triclinic As8Se9S3 (P-1), (01-1) surface plane, from the bulk band edges
functional: ML-HSE06
VBM depth below vacuum: 5.8 eV

monoclinic LaSc5N6 (C2/m), (111) surface plane, from the bulk band edges
functional: ML-HSE06
VBM depth below vacuum: 3.4 eV

monoclinic Cd3Zn7Cl16 (Pm), (001) surface plane, from the bulk band edges
functional: ML-r²SCAN+rVV10
VBM depth below vacuum: 6.3 eV

orthorhombic MgB12C2, (103) surface plane, from the bulk band edges
functional: ML-r2SCAN
VBM depth below vacuum: 5.4 eV

monoclinic Sr2Mn2TiO8 (C2/m), (110) surface plane, from the bulk band edges
functional: ML-r²SCAN+U
VBM depth below vacuum: 5.2 eV

rhombohedral LaCoTeO6 (R-3m), (01-12) surface plane, from the bulk band edges
functional: ML-r2SCAN
VBM depth below vacuum: 6.5 eV

rhombohedral Sr3(BO3)2 (R-3c), (0001) surface plane, from the bulk band edges
functional: ML-HSE06
VBM depth below vacuum: 5.8 eV

orthorhombic SnSiO4 (Pbcn), (102) surface plane, from the bulk band edges
functional: ML-HSE06
VBM depth below vacuum: 9.1 eV

rhombohedral YFeO3 (R-3c), (10-14) surface plane, from the bulk band edges
functional: ML-r²SCAN+U
VBM depth below vacuum: 6.4 eV

NiSbO2F2 (C2/c), (111) surface, from the bulk band edges
functional: ML-r²SCAN+U
VBM depth below vacuum: 6.5 eV

ScGaF6 (Fm-3m), (110) surface, from the bulk band edges
functional: ML-r2SCAN
VBM depth below vacuum: 11.4 eV

Si3As2P (C2/m), (20-1) surface, from the bulk band edges
functional: ML-HSE06
VBM depth below vacuum: 5.3 eV

triclinic C12H10Eu2O16 (P-1), (010) surface plane, from the bulk band edges
functional: ML-r²SCAN+rVV10
VBM depth below vacuum: 6.8 eV

orthorhombic CaAl4O7 (Pmn21), (100) surface plane, from the bulk band edges
functional: ML-r2SCAN
VBM depth below vacuum: 6.6 eV

orthorhombic MgAlLaO4 (Pnma), (001) surface plane, from the bulk band edges
functional: ML-r2SCAN
VBM depth below vacuum: 6.1 eV

CaCd(CO3)2 (R-3), (01-12) surface, from the bulk band edges
functional: ML-r²SCAN+rVV10
VBM depth below vacuum: 7.5 eV